Rough figures, taken from calculations and perturbed at random

## β-Ga2O3, one Ti atom in place of a host Ga atom in the first coordination shell of In substituting for Ga
approximate HSE06 results
energy released by the reaction In_Ga(0) + Ti_Ga(0) → In_Ga–Ti_Ga(0): -0.69 eV

## 3C-SiC, Li(i) [+1]
approximate r2SCAN results
hopping barrier for long-range diffusion (in all three dimensions): 1.27 eV

## silicon, Bi substituting Si and migrating via a Si vacancy with charge +1
approximate r2SCAN results
remark: r2SCAN's barrier changed by -0.30 eV from the smaller supercell to the larger, so it may not be converged in the cell's size; In r2SCAN, at the lowest form, the triplet lies only +0.11 eV from the closed shell before it relaxes, and it has a path only in the smaller cell
activation energy for migration (in all three dimensions): 1.17 eV

## monoclinic HfO2 (P21/c), Ti_Hf substitutional defect as a nearest neighbour of S occupying one O site
approximate HSE06 results
binding energy (positive if they attract) (S_O(+4) + Ti_Hf(0) → S_O–Ti_Hf(+4)): 1.64 eV

## ZrO2 (P21/c), interstitial Pt [+2], monoclinic
approximate HSE06 results
migration energy (along [1 0 1]): 3.68 eV

## wurtzite GaN, carbon substituting for gallium paired with substitutional carbon on the gallium sublattice
approximate HSE06 results
(-1/-2) level measured from the valence band maximum: 3.04 eV

## HfZrO4 (Pc), nearest-neighbor pair of a Sc_Hf substitution and C in place of one O atom, an ordered alloy
approximate HSE06 results
binding energy associated with C_O(+3) + Sc_Hf(-1) → C_O–Sc_Hf(+2): 0.34 eV

## α-Al2O3, Y on the Al sublattice as a nearest neighbour of Si on the Al sublattice
approximate HSE06 results
pair binding energy at total charge -1: 0.93 eV